Formula, Space group, Theory, Unscreened intraband plasma energy [eV]
LaPdPtIn, "P-3m1, trigonal", ML-r2SCAN, 4.53
SrHf2Ni4Au, R3m, ML-r2SCAN, 3.28
CaP₆Bi₂, "P4/mmm, tetragonal", ML-r2SCAN+rVV10, 3.64
CaPtGa2Ge, I4mm, ML-r2SCAN, 5.40